| formula | symmetry | theory | result |
|---|---|---|---|
| orthorhombic Au4V4Y3 | Immm, No. 71 | ML-DFT-r2SCAN | width of hyperbolic range 0.000 eV |
| C8H6BrN3O2S4 | P-1 | ML-r²SCAN + SOC | conduction spin splitting 0.0 meV |
| monoclinic INa5O6 | C2/m, No. 12 | ML-r²SCAN + SOC | conduction spin splitting coefficient α 0.0000 eV Å |
| cubic Mg4Ni | Im-3m, No. 229 | ML-DFT-r2SCAN | states at the Fermi level 0.338 per eV per atom |